tetragonal Ca<sub>4</sub>BiAsO (I4mm, #107) | ML-r²SCAN | mean linear thermal expansion at 300 K: 15.0 ppm/K
trigonal Ge(MoO<sub>3</sub>)<sub>2</sub> (P-3, #147) | ML-DD-RSH-CAM with spin-orbit coupling | predicted band gap: 1.69 eV
Ba2AgZnF8 (P21) | ML-r²SCAN | electron effective mass: 12.8 m_e
monoclinic LaMg<sub>11</sub>Hg (C2/m, #12) | ML-r²SCAN | plasma frequency: 4.08 eV
trigonal SnCsS<sub>2</sub> (P3m1, #156), (01-12) facet | ML-r²SCAN | surface energy: 0.12 J/m2
LaPdGa (Pnma), (210) surface | ML-r²SCAN | surface energy: 0.99 J/m2
rhombohedral Ca<sub>5</sub>Cu<sub>6</sub>Ni<sub>11</sub>O<sub>33</sub> (R-3c, #167) | ML-r2SCAN+U | mean linear thermal expansion at 300 K: 6.8 ppm/K
rhombohedral V<sub>5</sub>Cr<sub>4</sub>Ru (R-3m, #166) | ML-r²SCAN | formation energy: -0.10 eV/atom